Output of a DFT surrogate for possibly hypothetical materials (not first-principles results).

- Ir$_{2}$AgSn$_{4}$ in Imm2, #44: ML-DFT-r2SCAN incompressibility K 113 GPa
- Ca2PdCu2 in Immm: ML-DFT-r2SCAN cohesive energy per atom 3.6 eV per atom
- La$_{7}$Fe$_{2}$Co$_{7}$Re$_{3}$Ag$_{28}$ in R$\bar{3}$, #148: ML-DFT-r2SCAN interband ε$_{2}$ at 5 eV 5.6
- CuSbAs$_{2}$ in I$\bar{4}$2d, #122: ML-DFT-r2SCAN T$_{D}$ 264 K